Task: estimate the ML-r2SCAN+rVV10 with HSE06 band edges result for the Cu(110)/monolayer GaS contact (remark: this method failed a lab check).
Answer: Schottky barrier to the conduction band 0.51 eV

Q: What does ML-r2SCAN+rVV10 with HSE06 band edges give for monolayer MoSSe (Se side down) on MoSi2(110) (remark: this method failed a lab check)?
A: The Schottky barrier to the conduction band is 0.65 eV.